Estimated by a model fitted to DFT

Compound & Symmetry & System & Functional & Remark & Result \\
\hline
α-quartz SiO2 & P3221 & As substituting for O with Zr at a site normally held by Si as its nearest neighbour & ML-predicted HSE06 & shallow levels aren't counted & location of ε(+1/0) above the valence band edge 3.15 eV \\
monoclinic HfO2 & - & Li_i defect and substitutional Ta on the Hf site on neighbouring sites & ML-HSE06 & shallow levels aren't counted & transition level for +1/0 relative to the VBM 4.78 eV \\
CoSi2 & Fm-3m & W_Si–V_Si pair, fluorite-type & surrogate r2SCAN & - & diffusion barrier 2.32 eV \\
c-Si & - & 1NN complex of Pd on the Si sublattice with the Te-on-Si substitution & ML-HSE06 & - & binding energy associated with Pd_Si(0) + Te_Si(+1) → Pd_Si–Te_Si(+1) 1.34 eV \\
zinc-blende SiC & - & N interstitial immediately neighbouring a single Fe interstitial & ML-predicted HSE06 & - & energy released by the reaction Fe_i(+1) + N_i(-1) → Fe_i–N_i(0) 1.96 eV \\
α-Al2O3 & - & beryllium on the aluminum site paired with an Al_i interstitial & estimated HSE06 & shallow levels aren't counted & transition level above valence band (0/-1) 8.09 eV \\
2H-AlN & - & nearest-neighbor pair of Sr on the Al site and Ge in place of one Al atom & ML-estimated HSE06 & - & energy gain upon Ge_Al(+1) + Sr_Al(+1) → Ge_Al–Sr_Al(+2) -0.14 eV \\
GaN & P63mc & +2 state of Zr on interstitial sites, wurtzite & ML-estimated HSE06 & - & migration energy 1.79 eV \\
β-Ga2O3 & - & Ag_Ga-Fe_Ga complex & ML-predicted HSE06 & - & equilibrium binding energy at the conduction band's bottom -0.31 eV \\
diamond & - & Pt on the C sublattice as a nearest neighbour of substitutional Be on the C site & surrogate HSE06 & - & binding energy (positive if they attract) (Be_C(-2) + Pt_C(0) → Be_C–Pt_C(-2)) 1.46 eV \\
monoclinic ZrO2 & P21/c & Ge_Zr substitutional defect and the Zn_Zr substitutional defect side by side & ML-HSE06 & shallow levels aren't counted & +2/+1 level, VBM-referenced 0.27 eV \\
alpha-CaF2 & - & Se substituting for F immediately neighbouring one Lu atom in place of a host Ca atom & ML-estimated HSE06 & shallow levels aren't counted & thermodynamic +3/+2 level above the valence band 1.52 eV \\
bulk 2H-MoS2 & - & complex of one Br atom in place of a host S atom and a vacancy left by a missing Mo atom at nearest-neighbour separation & surrogate HSE06 & shallow levels aren't counted & charge transition level (0/-1) below the conduction band minimum 1.06 eV \\
Hf0.5Zr0.5O2 in hafnia's polar orthorhombic form, with Hf and Zr in alternate (001) planes & - & nearest-neighbor pair of an extra, interstitial beryllium atom and substitutional gallium on the oxygen sublattice & surrogate HSE06 & - & binding energy (positive if they attract) (between neutral defects) 3.03 eV \\
rutile TiO2 & P42/mnm & Zr_Ti-H_i complex & surrogate HSE06 & shallow levels aren't counted & transition level above valence band (+1/0) 3.16 eV \\
sinoite (Si2N2O) & - & N_O substitutional defect with the K-on-Si substitution as its nearest neighbour & estimated HSE06 & shallow levels aren't counted & position of the -1/-2 level above the VBM 2.81 eV \\